compound	symmetry	system	method	remark	result
hafnium	#191	dilute Nb impurity	ML-r²SCAN	-	solution enthalpy referenced to the pure solute element 0.62 eV
a-ZrO2–AuSr interface, with 2 O/nm² at the interface	-	-	ML-r²SCAN	a learned potential made the glass	ideal work of separation with unrelaxed surfaces 2.64 J m-2
VPd3/ZnS(110) contact	-	-	ML-r²SCAN	-	interface energy 0.98 J m-2
NiSi(111) [Pnma] on top of MgCu2(111) [Fd-3m]	-	-	ML-r²SCAN+rVV10	this method failed a lab check	ideal work of separation (W_sep) 3.32 J m-2
Bi2Cd	#33	-	ML-r²SCAN+rVV10	-	shear modulus 10.8 GPa
NbIr/ZnTe(001) contact	-	-	ML-r²SCAN	-	interface energy 1.20 J m-2
amorphous Se0.64As0.28S0.08	-	-	ML-r²SCAN	a learned potential made the glass	static k value 10.0
TlAgTe(001) [Pnma]/Sb2TeSe2(0001) [R3m] interface	-	-	ML-r²SCAN+rVV10 with HSE06 band edges	-	band offset VBM(TlAgTe) − VBM(Sb2TeSe2) 0.45 eV